# Estimates from a network trained on simulations for real and hypothetical materials

β-Al$_{1.5}$In$_{0.25}$Ga$_{0.25}$O$_3$/β-Al$_{0.75}$Ga$_{1.25}$O$_3$ heterostructure (substrate: β-Al$_{0.75}$In$_{0.25}$GaO$_3$(001)) | an ML model of a dielectric-dependent hybrid with spin–orbit coupling (remark: this method failed a lab check) | hole barrier from the first layer into the second -0.24 eV
RaLi6Zn2O6 (P3m1) | ML-r2SCAN meta-GGA | energy of formation -1.94 eV/atom
Sr$_2$AuGa$_4$Te$_3$ (No. 115) | ML-r2SCAN meta-GGA | energy of formation -0.73 eV/atom
La$_4$Ir$_2$S (No. 12) | ML-r2SCAN meta-GGA | bulk modulus 51.7 GPa
amorphous Co$_{51}$B$_{19}$Nb$_{12}$Fe$_{18}$ | ML-r2SCAN meta-GGA (remark: a learned potential made the glass; the modulus is about 15% above a fully relaxed glass's) | Young's modulus 179 GPa
As$_2$Te$_3$ (No. 12), Se$_{As}$ | ML-HSE06 hybrid DFT (remark: further charges may be stable) | transition level above valence band (0/-1) 0.50 eV
Al$_3$MoP$_3$O$_{13}$ (No. 148) | ML-r2SCANh | static permittivity 7.0
Li2CdSnTeS3 (P1) | ML-r2SCAN meta-GGA | estimated band gap 2.06 eV
Ca-terminated orthorhombic perovskite-type CaZrO$_3$(010)–Ni(111) interface | ML-r2SCAN+rVV10 with HSE06 band edges | electron barrier 2.15 eV
Al$_{0.625}$Ga$_{0.375}$N/In$_{0.125}$Al$_{0.875}$N heterostructure (substrate: Cd$_{0.25}$Zn$_{0.75}$O(0001)) | ML-HSE06 with spin–orbit coupling (remark: this method failed a lab check) | hole barrier from the first layer into the second 0.13 eV
a-Zr$_{0.7}$Ba$_{0.3}$O$_{1.7}$/4H-SiC interface | ML-r2SCAN with hybrid band edges (remark: a learned potential made the glass; this method failed a lab check) | electron barrier 0.39 eV
Zr12GeP2O3 (P-3m1), (0001) surface | an ML model of the study of adsorption in HSE06+D4 (starting from r2SCAN's structures) | adsorption energy of O by HSE06+D4 -3.29 eV
KCl(100) covered by α-W(110) | ML-r2SCAN+rVV10 with HSE06 band edges (remark: this method failed a lab check) | electron barrier 2.14 eV
Fd-3m ZnAl2S4(110) on Fd-3m Si(110) | ML-r2SCAN+rVV10 with HSE06 band edges | valence offset (film less substrate) -1.82 eV
Sr$_3$InN$_3$ (No. 148) | ML-r2SCAN meta-GGA | static permittivity 15.9
ZrS$_3$(001)/MoSe$_2$(0001) | ML-r2SCAN+rVV10 with HSE06 band edges | valence offset (film less substrate) -1.36 eV